Surrogate-model predictions for possibly hypothetical materials (not simulated directly).

[ML-DFT-r2SCAN] In4MgLaO8 [#160]: modulus of rigidity (G) = 42.0 GPa
[ML-DFT-r2SCAN] TiNi5Ta4 [P4/mmm]: modulus of rigidity (G) = 63 GPa
[ML-DFT-r2SCAN] CrZrHfTeN [#12]: modulus of rigidity (G) = 62 GPa
[ML-r2SCAN+U] KCeS2O8 [#2]: modulus of rigidity (G) = 26.5 GPa
[ML-r2SCAN+U] FeAuTeO6 [#102]: modulus of rigidity (G) = 71 GPa
[ML-DFT-r2SCAN] Ti5ZrC3 [#12]: modulus of rigidity (G) = 109 GPa
[ML-DFT-r2SCAN] spinel MnCo2S4: modulus of rigidity (G) = 51 GPa
[ML-DFT-r2SCAN] Ba2Ca8Mg [P4/mmm]: modulus of rigidity (G) = 8.2 GPa
[ML-DFT-r2SCAN] Ti2Ta18Si3Pd [#99]: modulus of rigidity (G) = 72 GPa
[ML-DFT-r2SCAN] ZnAg4Ce3 [#166]: modulus of rigidity (G) = 16.2 GPa
[ML-DFT-r2SCAN] PtZr2Mg [#99]: modulus of rigidity (G) = 48.8 GPa
[ML-DFT-r2SCAN] TaKCl2F4 [#132]: modulus of rigidity (G) = 6.2 GPa
[ML-r2SCAN+rVV10] V3YO9 [#15]: modulus of rigidity (G) = 19.7 GPa
[ML-DFT-r2SCAN] Ni2Co3Nb4O [#71]: modulus of rigidity (G) = 84 GPa
[ML-DFT-r2SCAN] PdMg3Sn3As2 [#189]: modulus of rigidity (G) = 16.9 GPa
[ML-DFT-r2SCAN] RuCu2Al2Ti2Sc [#119]: modulus of rigidity (G) = 67 GPa